Approximate values from a learned model for real and hypothetical materials (not simulated directly)

hexagonal niobium diselenide (0001) on rhombohedral barium hexafluorotitanate (11$\bar{2}$0) by ML-r2SCAN+rVV10 with HSE06 band edges (remark: this method failed a lab check) => n-type Schottky barrier 1.86 eV
cubic VIr$_{3}$(100) on tetragonal PZT 50/50 (100) [perovskite (110)] by ML-r2SCAN+rVV10 with HSE06 band edges (remark: this method failed a lab check) => n-type Schottky barrier 1.00 eV
hexagonal Ta$_{5}$N$_{6}$(10$\bar{1}$0) on cubic zirconia(110) by ML-r2SCAN+rVV10 with HSE06 band edges (remark: this method failed a lab check) => n-type Schottky barrier 0.83 eV
orthorhombic ditungsten carbide (010) on hexagonal boron nitride (0001) by ML-r2SCAN+rVV10 with HSE06 band edges (remark: this method failed a lab check) => n-type Schottky barrier 2.50 eV
cubic titanium nitride (100) on cubic K$_{3}$OI(100) by ML-r2SCAN+rVV10 with HSE06 band edges (remark: this method failed a lab check) => n-type Schottky barrier -0.18 eV
cubic scandium arsenide (100) on orthorhombic ruthenium diarsenide (010) by ML-r2SCAN+rVV10 with HSE06 band edges (remark: this method failed a lab check) => n-type Schottky barrier 0.01 eV
cubic TiW(100) [bcc (100)] on monoclinic Lu$_{2}$WO$_{6}$(001) by ML-r2SCAN+rVV10 with HSE06 band edges (remark: this method failed a lab check) => n-type Schottky barrier 0.71 eV
cubic ZrIr$_{3}$(111) on cubic potassium telluride (111) by ML-r2SCAN+rVV10 with HSE06 band edges (remark: this method failed a lab check) => n-type Schottky barrier 0.27 eV
hexagonal YGa$_{2}$(10$\bar{1}$1) on cubic SiC$_{2}$N$_{4}$(111) by ML-r2SCAN+rVV10 with HSE06 band edges (remark: this method failed a lab check) => n-type Schottky barrier 2.37 eV
hexagonal carbon(0001) on tetragonal calcium molybdate (101) by ML-r2SCAN+rVV10 with HSE06 band edges (remark: this method failed a lab check) => n-type Schottky barrier 2.51 eV
orthorhombic titanium digermanide (010) on trigonal germanium dioxide (10$\bar{1}$1) by ML-r2SCAN+rVV10 with HSE06 band edges (remark: this method failed a lab check) => n-type Schottky barrier 0.92 eV
hexagonal vanadium diboride (10$\bar{1}$1) on orthorhombic BaSiN$_{2}$(010), lattice match 2 by ML-r2SCAN+rVV10 with HSE06 band edges (remark: this method failed a lab check) => n-type Schottky barrier 3.67 eV
P-3m1 Ta2C(0001) on F-43m ZnS(110) by ML-r2SCAN+rVV10 with HSE06 band edges (remark: this method failed a lab check) => n-type Schottky barrier 0.69 eV
cubic lanthanum(110) on orthorhombic CaNb$_{2}$O$_{4}$(010) by ML-r2SCAN+rVV10 with HSE06 band edges (remark: this method failed a lab check) => n-type Schottky barrier 1.49 eV
Fm-3m Co(111) on P312 SrGeTeO6(11-22) by ML-r2SCAN+rVV10 with HSE06 band edges (remark: this method failed a lab check) => n-type Schottky barrier 1.30 eV
hexagonal AuSn(0001) on tetragonal Si$_{3}$Ge(110) [diamond structure (100)], lattice match 4 by ML-r2SCAN+rVV10 with HSE06 band edges (remark: this method failed a lab check) => n-type Schottky barrier 0.49 eV
P-3m1 Ta2C(0001) on Fm-3m CaS(100) by ML-r2SCAN+rVV10 with HSE06 band edges (remark: this method failed a lab check) => n-type Schottky barrier 0.15 eV
trigonal discandium carbide (0001) on orthorhombic yttrium orthoaluminate (001) by ML-r2SCAN+rVV10 with HSE06 band edges (remark: this method failed a lab check) => n-type Schottky barrier 2.58 eV
tetragonal NbGa$_{3}$(101) on silica(100) [I$\bar{4}$2d] by ML-r2SCAN+rVV10 with HSE06 band edges (remark: this method failed a lab check) => n-type Schottky barrier 3.19 eV
P6/mmm NbB2(10-11) on I4/mmm Bi2O2Te(101) by ML-r2SCAN+rVV10 with HSE06 band edges (remark: this method failed a lab check) => n-type Schottky barrier -0.53 eV
Fm-3m Ag(110) on P-3m1 SrZn2P2(0001) by ML-r2SCAN+rVV10 with HSE06 band edges (remark: this method failed a lab check) => n-type Schottky barrier 0.78 eV
orthorhombic cobalt monoboride (210) on tetragonal manganese(II) fluoride (100) by ML-r2SCAN+rVV10 with HSE06 band edges (remark: this method failed a lab check) => n-type Schottky barrier 2.87 eV
Imm2 Cu2GeTe3(010) on Pmn21 Cu2MgSiSe4(110) by ML-r2SCAN+rVV10 with HSE06 band edges (remark: this method failed a lab check) => n-type Schottky barrier 1.25 eV
cubic gold(100) on cubic indium antimonide (110) by ML-r2SCAN+rVV10 with HSE06 band edges (remark: this method failed a lab check) => n-type Schottky barrier -0.17 eV